# A fitted model's guesses for real and hypothetical materials (not calculations)

## ThMnGeO6 (P312), vacant Ge site, optimal growth conditions for forming the defect
ML-r²SCAN with HSE06 band edges results
remark: further charges may be stable
formation energy with Fermi level in mid gap: 5.73 eV

## Cu2Zn3S4 (P41212), Sc on Zn's site, in the growth that favours it most
ML-r²SCAN+rVV10 with HSE06 band edges results
remark: further charges may be stable
formation energy with Fermi level in mid gap: 1.38 eV

## AlMnGd3S7 (P63), Al on the S site, optimal growth conditions for forming the defect
ML-r²SCAN+rVV10 with HSE06 band edges results
remark: further charges may be stable
formation energy with Fermi level in mid gap: 3.53 eV

## NbFrBr6 (C2/c), C interstitial defect
an ML model of the study of a defect (r²SCAN+rVV10, against HSE06's band edges, with one trapped carrier's self-interaction removed) results
remark: further charges may be stable
defect's formation energy in mid-gap, under the growth that favours it: 2.60 eV

## Mg4Ra2AsP3O16 (Cm), K dopant on a Ra site
an ML model of the study of a defect (r²SCAN, against HSE06's band edges) results
remark: further charges may be stable
defect's formation energy in mid-gap, under the growth that favours it: -0.61 eV

## Sr5Se4O (Immm), interstitial Se, in the growth that favours it most
ML-r²SCAN+rVV10 with HSE06 band edges results
remark: further charges may be stable
formation energy with Fermi level in mid gap: 1.74 eV

## Ge2As2Se5 (P-3m1), H interstitial defect
an ML model of the study of a defect (r²SCAN+rVV10, against HSE06's band edges) results
remark: further charges may be stable
defect's formation energy in mid-gap, under the growth that favours it: 1.14 eV

## yttrium orthovanadate (YVO4) (I41/a), Sm dopant on an Y site
an ML model of the study of a defect (r²SCAN, against HSE06's band edges) results
remark: further charges may be stable
defect's formation energy in mid-gap, under the growth that favours it: 0.19 eV

## KAgGeSe3 (P1), Rh dopant on a Ge site, optimal growth conditions for forming the defect
ML-r²SCAN with HSE06 band edges results
remark: further charges may be stable
formation energy with Fermi level in mid gap: 1.51 eV

## ScYSrO4 (Pnma), H interstitial defect
an ML model of the study of a defect (r²SCAN, against HSE06's band edges, with one trapped carrier's self-interaction removed) results
remark: further charges may be stable
defect's formation energy in mid-gap, under the growth that favours it: 0.88 eV

## KAsF6 (R-3m), Si on As's site, in the growth that favours it most
ML-r²SCAN with HSE06 band edges results
remark: further charges may be stable
formation energy with Fermi level in mid gap: 0.05 eV

## Al2ZrLu2Te4O4 (C2/m), O interstitial, optimal growth conditions for forming the defect
ML-r²SCAN with HSE06 band edges results
remark: further charges may be stable
formation energy with Fermi level in mid gap: 2.23 eV